Surrogate-model predictions for materials that may not exist

| formula | space group | system | theory | result |
|---|---|---|---|---|
| MgZnAl4O8 (magnesium zinc aluminum oxide) | R-3m | T = 300 K | ML-r2SCAN | isotopically pure lattice thermal conductivity 22.5 W/m-K |
| NaBi2OsO6 (sodium bismuth osmium oxide) | Pbcm | T = 300 K | ML-r2SCAN | isotopically pure lattice thermal conductivity 1.72 W/m-K |
| AgHg2AlTe4 (silver mercury aluminum telluride) | Pc | temperature: 300 | ML-r²SCAN+rVV10 | isotropic average of the lattice thermal conductivity tensor at 300 K without isotopic disorder (phonon Boltzmann equation, r2SCAN meta-GGA) 0.38 W/m-K |
| Ca2SnS4 (calcium tin sulfide) | Pbam | - | ML-r²SCAN+rVV10 | isotropic average of the lattice thermal conductivity tensor at 300 K without isotopic disorder (phonon Boltzmann equation, r2SCAN meta-GGA) 3.9 W/m-K |